Surrogate-model predictions for real and hypothetical materials:

Calculations on Ir(111) on top of Ga2O3(0001) (corundum type) with ML-r2SCAN+rVV10 with HSE06 band edges yield an electron Schottky barrier of 2.4 eV.
Calculations on Al3Sc(111) on Sr-ended SrZrO3(101) (orthorhombic perovskite structure) with ML-r2SCAN+rVV10 with HSE06 band edges yield an electron Schottky barrier of 1.0 eV.
With ML-r2SCAN+rVV10 with HSE06 band edges, we obtain for CuZn(110) on top of β-NaFeO2-structured LiGaO2(010) an electron Schottky barrier of 1.7 eV.
With ML-r2SCAN+rVV10 with HSE06 band edges, we obtain for Sc(0001) on top of bixbyite-structured Y2O3(110) an electron Schottky barrier of 1.1 eV.
Calculations on Ir(111) on top of rutile-structured MgF2(110) with ML-r2SCAN+rVV10 with HSE06 band edges yield an electron Schottky barrier of 3.6 eV.
With ML-r2SCAN+rVV10 with HSE06 band edges, we obtain for Sn(100) on top of rock salt-structured KBr(110) an electron Schottky barrier of 2.5 eV.
With ML-r2SCAN+rVV10 with HSE06 band edges, we obtain for Sn(100) on top of scheelite-structured CaWO4(001) an electron Schottky barrier of 1.2 eV.
Calculations on Pt(111) on top of scheelite-structured HfGeO4(001) with ML-r2SCAN+rVV10 with HSE06 band edges yield an electron Schottky barrier of 2.5 eV.
Calculations on Hf(0001) on ZrO2-ended BaZrO3(001) (cubic perovskite structure) with ML-r2SCAN+rVV10 with HSE06 band edges yield an electron Schottky barrier of 0.6 eV.
With ML-r2SCAN+rVV10 with HSE06 band edges, we obtain for CuAu(101) on top of orthorhombic perovskite-structured LaInO3(100) an electron Schottky barrier of 1.8 eV.
With ML-r2SCAN+rVV10 with HSE06 band edges, we obtain for Pt(001) on top of lithiophosphate-structured Li3PO4(010) an electron Schottky barrier of 4.9 eV.
Calculations on Zn(0001) on top of M′-fergusonite-structured YTaO4(010) with ML-r2SCAN+rVV10 with HSE06 band edges yield an electron Schottky barrier of 1.0 eV.